the NaSbO<sub>3</sub>/SrHf<sub>x</sub>Ti<sub>1−x</sub>O<sub>3</sub> (x = 0.5) interface, pseudomorphic on NaSbO<sub>3</sub>(001) was studied in an ML model of a dielectric-dependent hybrid+SOC (remark: this method failed a lab check), where its band offset VBM(NaSbO<sub>3</sub>) − VBM(SrHf<sub>0.5</sub>Ti<sub>0.5</sub>O<sub>3</sub>) equals -0.89 eV. the CaTiO<sub>3</sub>/YAlO<sub>3</sub> interface, pseudomorphic on LaGaO<sub>3</sub>(001) was studied in an ML model of a dielectric-dependent hybrid+SOC (remark: this method failed a lab check), where its band offset VBM(CaTiO<sub>3</sub>) − VBM(YAlO<sub>3</sub>) equals 0.31 eV. the β-(In<sub>x</sub>Ga<sub>1−x</sub>)<sub>2</sub>O<sub>3</sub> (x = 0.125)/β-Al<sub>0.25</sub>In<sub>0.5</sub>Ga<sub>1.25</sub>O<sub>3</sub> interface, pseudomorphic on β-Al<sub>0.5</sub>In<sub>0.25</sub>Ga<sub>1.25</sub>O<sub>3</sub>(010) was studied in an ML model of a dielectric-dependent hybrid+SOC (remark: this method failed a lab check), where its band offset VBM(β-In<sub>0.25</sub>Ga<sub>1.75</sub>O<sub>3</sub>) − VBM(β-Al<sub>0.25</sub>In<sub>0.5</sub>Ga<sub>1.25</sub>O<sub>3</sub>) equals -0.17 eV. Within an ML model of a dielectric-dependent hybrid+SOC, NaNbO3/KTaO3 on BaTiO3(001) (remark: this method failed a lab check) is found to have a band offset VBM(NaNbO<sub>3</sub>) − VBM(KTaO<sub>3</sub>) of 0.23 eV. the β-Al<sub>x</sub>In<sub>1−x</sub>GaO<sub>3</sub> (x = 0.5)/β-Ga<sub>2</sub>O<sub>3</sub> interface, pseudomorphic on β-Al<sub>1.25</sub>In<sub>0.25</sub>Ga<sub>0.5</sub>O<sub>3</sub>(−201) was studied in an ML model of a dielectric-dependent hybrid+SOC (remark: this method failed a lab check), where its band offset VBM(β-Al<sub>0.5</sub>In<sub>0.5</sub>GaO<sub>3</sub>) − VBM(β-Ga<sub>2</sub>O<sub>3</sub>) equals 0.45 eV. the LaAl<sub>x</sub>Lu<sub>1−x</sub>O<sub>3</sub> (x = 0.5)/LaScO<sub>3</sub> interface, pseudomorphic on KTa<sub>0.75</sub>Nb<sub>0.25</sub>O<sub>3</sub>(001) was studied in an ML model of a dielectric-dependent hybrid+SOC (remark: this method failed a lab check), where its band offset VBM(LaAl<sub>0.5</sub>Lu<sub>0.5</sub>O<sub>3</sub>) − VBM(LaScO<sub>3</sub>) equals 0.20 eV. Within an ML model of a dielectric-dependent hybrid+SOC, the Ba<sub>0.5</sub>Ca<sub>0.5</sub>Hf<sub>0.25</sub>Sn<sub>0.75</sub>O<sub>3</sub>/AgTaO<sub>3</sub> interface, pseudomorphic on SrTiO<sub>3</sub>(001) (remark: this method failed a lab check) is found to have a band offset VBM(Ba<sub>0.5</sub>Ca<sub>0.5</sub>Hf<sub>0.25</sub>Sn<sub>0.75</sub>O<sub>3</sub>) − VBM(AgTaO<sub>3</sub>) of -1.22 eV. SrSnO3/Sr0.5Pb0.5SnO3 on LaSc0.5In0.5O3(001) was studied in an ML model of a dielectric-dependent hybrid+SOC (remark: this method failed a lab check), where its band offset VBM(SrSnO<sub>3</sub>) − VBM(Sr<sub>0.5</sub>Pb<sub>0.5</sub>SnO<sub>3</sub>) equals -1.03 eV.